Learned estimates of DFT results (not calculations)

Compound, Space group, Case, Theory, Change of net moment [μB]
Li3B2C6, P6/mmm, "neutral B vacancy, B-rich", ML-r²SCAN, 0.00
hexagonal Ca3(BO3)As, P6_3/mmc, "neutral V_As, As-rich", ML-r²SCAN, 0.95
orthorhombic ReTi, Pmma, "neutral V_Ti, Ti-rich", ML-r²SCAN, 0.01
tetragonal ZrCrSi, P4/nmm, "neutral V_Cr, Cr-rich", ML-r²SCAN, 3.17